Compound  Symmetry  Functional  Result
Ru2ZrBa3O9  P63/mmc  ML-DFT-r2SCAN  highest plasma frequency ωp in any direction 0.73 eV
Pt5PdV4  P4/mmm  ML-DFT-r2SCAN  magnetic moment per atom 0.000 μ_B/atom